According to ML-r2SCAN meta-GGA, scandium dissolved at low concentration in ruthenium (Ru) [P63/mmc] has a solution energy E_sol (elemental solute reference) of -0.11 eV.